# Learned estimates of DFT results for materials that may not exist

an ML model of a learned potential run on glassy Sr0.4Y0.36Si0.16Ti0.08O1.42 finished: specific mass = 4.35 g/cm3
an ML model of a learned potential run on amorphous Te58Al25Ta17 oxide finished: specific mass = 4.73 g/cm3
an ML model of a learned potential run on glassy Ga0.14As0.19Te0.67 finished: specific mass = 5.39 g/cm3
an ML model of a learned potential run on glassy Se-Ge (10 at.% Ge, balance Se) finished: specific mass = 4.02 g/cm3
an ML model of a learned potential run on glassy Ge0.44As0.08Se0.45S0.03 finished: specific mass = 4.55 g/cm3
an ML model of a learned potential run on glassy Ge0.3Si0.11Te0.59 finished: specific mass = 4.98 g/cm3
an ML model of a learned potential run on glassy Ge0.17Si0.14Te0.52Se0.17 finished: specific mass = 4.58 g/cm3
an ML model of a learned potential run on glassy Ge0.21As0.09Se0.7 finished: specific mass = 3.96 g/cm3